# Machine-learning estimates for possibly hypothetical materials (not first-principles results)

Ca$_3$La$_2$GeS$_4$ in Cm, (010) facet
functional: ML-r2SCAN
γ$_{surf}$: 0.70 J/m^2

Y$_2$Si$_4$N$_7$ in P1, (11-1) facet
functional: ML-r2SCAN+rVV10
γ$_{surf}$: 1.98 J/m^2

Mg$_8$Hg$_{16}$Cd$_7$CaS$_{32}$ in I-42m, (102) facet
functional: ML-r2SCAN
γ$_{surf}$: 0.42 J/m^2

Ca$_4$GeS$_2$ in Cmcm, (010) facet
functional: ML-r2SCAN
γ$_{surf}$: 0.66 J/m^2